Properties predicted by machine learning for known or invented materials (not first-principles results):

CsTa3Te3 [P63/m], (10-10) surface | ML-r2SCAN+rVV10 | work function: 2.7 eV
Zr$_8$Ti$_3$GaCo$_3$ [Pmmm, orthorhombic], (0 1 0) slab | ML-r²SCAN | work function: 3.7 eV
Y4Pt3 [I4/mmm], (107) surface | ML-r²SCAN | work function: 3.2 eV
Zr$_{13}$Co$_2$ [P-1, triclinic], (1 1 0) slab | ML-r²SCAN | work function: 3.4 eV
NiRhCu [P3m1, trigonal], (11-20) slab | ML-r²SCAN | work function: 4.9 eV
Rh$_2$TiIn [I4/mmm, tetragonal], (1 1 0) slab | ML-r²SCAN | work function: 4.0 eV
TmMn$_2$Pd$_2$C [I4/mmm, tetragonal], (1 1 0) slab | ML-r²SCAN | work function: 3.9 eV
Sc$_4$Tl$_5$ZnPd$_3$ [I4$_1$/amd, tetragonal], (1 0 3) slab | ML-r²SCAN | work function: 3.8 eV
Zr5Al13Si2 [C2/m], (22-3) surface | ML-r²SCAN | work function: 4.1 eV
Au$_4$InBi$_2$Sb [I4/mmm, tetragonal], (0 0 1) slab | ML-r2SCAN+rVV10 | work function: 4.4 eV
MgIrAu$_2$ [Cmcm, orthorhombic], (0 1 0) slab | ML-r²SCAN | work function: 4.8 eV
Ba$_3$Ni$_2$P$_4$ [C2/m, monoclinic], (1 0 -1) slab | ML-r²SCAN | work function: 2.9 eV